Machine-learning estimates, not calculations

Within ML-predicted r2SCAN+rVV10, a bcc sodium(110)/hexagonal hafnium diboride (10-11) junction is found to have a work of separation (WoS) of 1.4 J/m^2.

the lanthanum oxychloride (001)/lead(001) interface was studied in ML-predicted r2SCAN+rVV10 (remark: this method failed a lab check: a work of adhesion's change between two substrates), where its interfacial cleavage energy equals 0.3 J/m^2.

Within ML-predicted r2SCAN+rVV10, a cubic scandium monoselenide (100)/trigonal erbium oxyselenide (01-11) junction (remark: this method failed a lab check: work of separation) is found to have a work of separation (WoS) of 1.2 J/m^2.

a cubic magnesium ditelluride (110)/rock-salt terbium nitride (100) junction was studied in ML-predicted r2SCAN+rVV10, where its work of separation (WoS) equals 0.7 J/m^2.

Within ML-predicted r2SCAN+rVV10, an α-W(111)/tetragonal silver orthosilicate (101) junction (remark: this method failed a lab check: work of separation) is found to have a work of separation (WoS) of 3.6 J/m^2.

Within ML-predicted r2SCAN+rVV10, a tetragonal molybdenum disilicide (001)/cubic zinc sulfide (110) junction (remark: this method failed a lab check: work of separation) is found to have a work of separation (WoS) of 1.1 J/m^2.

the yttrium monosilicide (111)/scandium(0001) interface was studied in ML-predicted r2SCAN+rVV10 (remark: this method has passed no lab check, and failed one on pairs that react), where its interfacial cleavage energy equals 2.5 J/m^2.

a hexagonal Zr5Si3(10-10)/tetragonal pentamolybdenum trisilicide (110) junction was studied in ML-predicted r2SCAN+rVV10, where its work of separation (WoS) equals 4 J/m^2.

P-3m1 HfTe2(0001) on P-6m2 MoC(10-10) was studied in ML-predicted r2SCAN+rVV10, where its work of separation (WoS) equals 0.5 J/m^2.

Within ML-predicted r2SCAN+rVV10, a cubic gallium nitride (111)A/rhombohedral cadmium chloride (0001) junction is found to have a work of separation (WoS) of 0.7 J/m^2.

Within ML-predicted r2SCAN+rVV10, a cubic BaNbO3(100)/monoclinic tantalum diantimonide (20-1) junction is found to have a work of separation (WoS) of 1.3 J/m^2.

Within ML-predicted r2SCAN+rVV10, a trigonal silicon ditelluride (10-10)/rhombohedral NaTmS2(0001) junction (remark: this method failed a lab check: work of separation) is found to have a work of separation (WoS) of 0.4 J/m^2.